Machine-learning estimates, not calculations

Compound; Symmetry; System; Method; Remark; Result
β-Ga2O3; -; I–Ga complex (I_{O}–Ga_{i}); ML-estimated HSE06 hybrid DFT; -; pairing energy (I_{O} (q = +1) + Ga_{i} (q = +1) -> (I_{O}-Ga_{i}) (q = +2), > 0 is attractive) -0.22 eV
bixbyite In2O3; Ia-3; Be on In's site next to interstitial Li; ML-HSE06 hybrid DFT; -; pairing energy (Fermi level at the conduction band minimum, > 0 is attractive) 0.98 eV
Ge-I; -; C–N complex (C_{Ge}–N_{i}); ML-HSE06 hybrid DFT; -; pairing energy (C_{Ge} (q = 0) + N_{i} (q = 0) -> (C_{Ge}-N_{i}) (q = 0), > 0 is attractive) 0.98 eV
theta-Al2O3; C2/m; Y on Al's site next to interstitial Cl; ML-estimated HSE06 hybrid DFT; shallow levels aren't counted; (+2/+1) level relative to the valence band maximum 0.25 eV